a-P-Zr-O (cation ratio P:Zr = 73:27); ML-r2SCAN+rVV10 (remark: a learned potential made the glass); energy of formation ΔE_f -2.7 eV per atom
CaSr₂O₃ in I4mm, #107; ML-DFT (r2SCAN); modulus of rigidity 61 GPa
Li4NiSn4O12 in C2/m; ML-hybrid DFT (HSE06); ε_∞ 4.1
Mg₂CeGe₂ in Cmme, #67; ML-DFT (r2SCAN); unscreened plasma frequency 2.2 eV
NiBi₂/SiGe (100) contact; ML-DFT (r2SCAN); γ_int 0.4 J/m2
stack of two TeO₂ monolayers; ML-r2SCAN+rVV10 (remark: this method failed a lab check); work of separation 0.45 J/m2
amorphous gallium-arsenic-selenium (52 at.% Ga, 14 at.% As and 34 at.% Se); ML-r2SCAN+rVV10 (remark: a learned potential made the glass); Young's modulus 56 GPa
Ru₂Al₂Mn₂O₉(100) surface in Pbcn, #60; ML-DFT (r2SCAN); surface energy σ 1.3 J/m2